Estimated by a model fitted to DFT

With estimated r²SCAN+rVV10, we obtain for monoclinic Ta2Se3(10-1)/trigonal SrZn2P2(0001) (remark: this method failed a lab check: work of separation) a separation work of 0.4 J/m^2.
With estimated r²SCAN+rVV10, we obtain for cubic HgF2(100)/cubic Ge(110) a separation work of 2.4 J/m^2.
Calculations on tetragonal Hf3Ge2(100)/cubic HfRu(110) with estimated r²SCAN+rVV10 yield a separation work of 3.4 J/m^2.
Calculations on face-centered cubic Pd(100)/α-GaF3(10-14) with estimated r²SCAN+rVV10 (remark: this method failed a lab check: work of separation) yield a separation work of 0.7 J/m^2.
Calculations on M-LiTa3O8(010)/hexagonal MgTe(10-10) with estimated r²SCAN+rVV10 yield a separation work of 0.8 J/m^2.
With estimated r²SCAN+rVV10, we obtain for cubic CoSi2(110)/Cu3Au-type VIr3(111) a separation work of 4.7 J/m^2.
With estimated r²SCAN+rVV10, we obtain for hexagonal TaS2(0001)/hexagonal Pd2Ge(11-21) a separation work of 1.1 J/m^2.
With estimated r²SCAN+rVV10, we obtain for hexagonal CuS(0001)/cubic ZrO2(111) (remark: this method failed a lab check: work of separation) a separation work of 1.3 J/m^2.
Calculations on Fm-3m Al(110) on P4/nmm LaCuOSe(102) with estimated r²SCAN+rVV10 (remark: this method failed a lab check: work of separation) yield a separation work of 1.2 J/m^2.
With estimated r²SCAN+rVV10, we obtain for trigonal SrMg2As2(0001)/trigonal CaZn2P2(10-11) a separation work of 0.9 J/m^2.
Calculations on a film of Zn(0001) on rock salt-structured NbC(110) with estimated r²SCAN+rVV10 (remark: this method has passed no lab check, and failed one on pairs that react) yield an ideal work of separation (W_sep) of 2.6 J/m^2.
Calculations on Pm-3m TmAu(110) on Pm-3m YPt3(111) with estimated r²SCAN+rVV10 yield a separation work of 3.3 J/m^2.